# Estimates from a network trained on simulations for real and hypothetical materials

Task: estimate the ML-r2SCAN+rVV10 result for Ba$_3$BiAs$_2$Au$_3$Se$_9$ [Pmm2, orthorhombic].
Answer: mean electron effective mass 0.37 electron masses

Q: What does ML-r2SCAN+rVV10 on a learned potential's paths give for interstitial Mg diffusion in B3 magnesium telluride (ion charge: 2, path: the easiest)?
A: The migration barrier is 0.71 eV.

Task: estimate the ML-r2SCAN+rVV10 result for the ScOCl bilayer (remark: this method failed a lab check).
Answer: work of separation 0.209 J/m²

Q: What does ML-r2SCAN+rVV10 on a learned potential's paths give for migration of the F vacancy in CeRbSe$_2$F [P2$_1$/m, monoclinic] (ion charge: -1, path: the easiest)?
A: The migration barrier is 0.78 eV.

Task: estimate the ML-r2SCAN+rVV10 result for MgIn$_{32}$Sb$_{32}$Pt$_2$ [P$\bar{4}$3m, cubic].
Answer: shear modulus 18.9 GPa

Task: estimate the ML-DFT (r2SCAN) result for Zn3Ga4Ge6N14 [P3].
Answer: electronic permittivity 5.42

Task: estimate the ML-r2SCAN+rVV10 with HSE06 band edges result for a Li$_2$S(110) [Fm$\bar{3}$m]/LaN(100) [Fm$\bar{3}$m] stack.
Answer: valence offset (film less substrate) -1.50 eV

Q: What does ML-DFT (r2SCAN) give for amorphous SiO$_2$/HfO$_2$ with a mixed-oxide dipole layer (75% Y, 25% Zr) (remark: a learned potential made the glass; this method failed a lab check; the HfO2 is largely crystalline)?
A: The threshold shift is -0.307 V.

Task: estimate the ML model of a dielectric-dependent hybrid with spin–orbit coupling result for the Ba$_{0.5}$Pb$_{0.5}$Hf$_{0.5}$Sn$_{0.5}$O$_3$–SrHf$_{0.25}$Zr$_{0.75}$O$_3$ heterointerface, coherently strained to (001)-oriented PbSnO$_3$ (remark: this method failed a lab check).
Answer: hole barrier from the first layer into the second 0.68 eV

Task: estimate the ML-r2SCAN+D3 result for non-crystalline GeAsTeSe (atomic ratio Ge:As:Te:Se = 6:25:52:17) (remark: a learned potential made the glass).
Answer: formation energy 0.07 eV/atom

Task: estimate the ML-r2SCAN+rVV10 with HSE06 band edges result for a Mo$_2$GaC(10$\bar{1}$0) [P6$_3$/mmc] contact to Sr$_3$GaN$_3$(0001) [P6$_3$/m] (remark: this method failed a lab check).
Answer: electron barrier -0.37 eV

Task: estimate the ML-DFT (r2SCAN) result for a neutral Se monovacancy in Si$_{64}$Se [P$\bar{4}$3m, cubic] (under selenium-rich conditions).
Answer: formation energy 3.12 eV